Rough figures, taken from calculations and perturbed at random

compound, case, method, remark, result
zinc-blende BAs, "Cr on interstitial sites with charge +1, unpaired electrons: 5", approximate r2SCAN, -, activation energy for migration (in all three dimensions) 1.57 eV
rhombohedral LiTaO3, "mobile interstitial Au, q = +1", approximate HSE06, The r2SCAN search in 80 sites also met a path whose top is at only about 1.3 eV, rate-limiting migration barrier (within the (0 0 1) plane) 1.4 eV